Neural-network predictions for known or invented materials (not simulated directly).

Crystal & Space group & System & Functional & Result \\
\hline
monoclinic SnPO$_{4}$Cl & C2/c & - & ML-r²SCAN & average electron effective mass 0.56 m_0 \\
Ti3Ta2B6 & Cmmm & - & ML-PBEsol with spin–orbit coupling & resistivity ρ at 300 K 12.4 uOhm cm \\
TaZn6Cu11Sn3 & P21/m & - & ML-r²SCAN & B$_{0}$ 123 GPa \\
orthorhombic Sn$_{3}$PtRh$_{4}$Sr$_{2}$ & Pmma & - & ML-r²SCAN & shear modulus 36.5 GPa \\
trigonal Cu$_{5}$Co$_{2}$Al$_{5}$ScZr & P-3m1 & - & ML-r²SCAN & ħω_p 3.52 eV \\
triclinic SiGeAs$_{2}$Se$_{3}$S$_{3}$(104) surface & P-1 & from the bulk band edges & ML-r2SCAN+rVV10 & IP 5.86 eV \\
tetragonal InLa$_{3}$O & P4$_{2}$/mbc & - & ML-r²SCAN & resistivity ρ at 300 K 43.4 uOhm cm \\
ScHfCAs & P63mc & - & ML-r²SCAN & resistivity ρ at 300 K 27.8 uOhm cm \\